Estimates, from a fitted model

For each compound: ML-estimated band gap [eV]; ML-estimated average volume per atom [Å³ per atom]; ML-estimated polycrystalline Young's modulus [GPa]; ML-estimated thermal conductivity [W m⁻¹ K⁻¹]; ML-estimated shear modulus [GPa]
AgRhZr0.01Hf0.99S4 1.2, 19.77, 71, 1.43, 27.2
WCuTa2Na2O10 2.6, 12.06, 132, 2.01, 52
Pr0.8Nd0.2FeAsO 0.30, 16.99, 123, 2.90, 48.9
Si0.19Hf0.81S2 2.2, 20.9, 71, 1.97, 27.7
EuRbCl3 (P4/mbm) 3.0, 32.8, 26.9, 1.06, 10.5
Dy2SrTe4 1.5, 33.8, 53, 1.14, 21.3
Mn0.65Co0.35PS3 2.3, 20.3, 47.0, 3.81, 18.8
Lu0.9985Ce0.0015GaO3 4.6, 11.96, 222, 8.9, 84
TmCsHgS3 3.1, 27.3, 46.7, 0.73, 18.3
Ba2.55Mg0.45V2O8 (R-3m) 3.5, 14.93, 103, 2.04, 39.8
Gd2O2CS2 3.1, 17.47, 82, 2.03, 32.6
MgHgBaN2 1.4, 18.33, 90, 2.42, 35.6
PbCoRbK4Cl9 3.2, 29.1, 22.1, 0.60, 8.7
Ag3Sb0.2Bi0.8S3 1.7, 22.1, 22.6, 0.255, 8.5
Ta4Pb5O15 3.4, 14.07, 142, 1.68, 57
Ho3PrSe6 1.5, 25.7, 80, 1.08, 31.3